Machine-learning estimates for possibly hypothetical materials (not simulated directly):

We ran ML-r²SCAN+rVV10 on the TaC(100)/SrSnO3(010) interface (remark: this method failed a lab check) and found that its work of separation is 2.30 J/m². When a (301)-oriented RbSn2Br5 surface [I4/mcm] is calculated with ML-r²SCAN+rVV10, the surface energy is 0.23 J/m². We ran ML-r2SCAN on CaGe4O9 [C2] and found that its static dielectric constant is 11.2. We ran ML-HSE06 on NbTeOF7 [Cm] and found that its predicted band gap is 5.97 eV. We ran ML-r2SCAN on Ba4ZnNb3O12 [Im-3m] and found that its shear modulus is 82 GPa. We ran ML-r²SCAN+U on ZnCu4O5 [Cc] (remark: without LO-TO splitting) and found that its highest zone-center phonon is 604 cm⁻¹. When CdTe(110)/LaOF(100) is calculated with ML-r²SCAN+rVV10 with HSE06 band edges, the valence offset (film less substrate) is 2.20 eV. When BaAs2F8 [C2/m] is calculated with ML-GW (G0W0@r²SCAN), the predicted band gap is 8.47 eV.